Estimates, from a fitted model

# ML-estimated relative permittivity; ML-estimated volume per atom [Å³]; ML-estimated compression modulus [gigapascals]; ML-estimated Young modulus [GPa]
monoclinic BiNbO$_6$Pb$_2$ (space group C2/m), 127 15.35 74 91
LaNaO$_{12}$P$_4$, 7.0 13.16 64 77
cubic Sn$_{0.75}$Pb$_{0.25}$F$_2$ (space group Fm$\bar{3}$m), 25.7 17.30 26 27.2
FeK$_4$O$_{11}$S$_2$Y, 8.8 14.74 55 67
CaMnRuO6, 17.5 12.01 100 121
Sr₄ErB₃O₁₀, 10.5 13.47 80 102
Ba$_{0.4}$Ca$_{0.6}$SiSnO$_5$, 11.7 13.09 110 137
Ba$_3$O$_{15}$Sb$_4$Sr$_2$, 16.8 14.31 120 169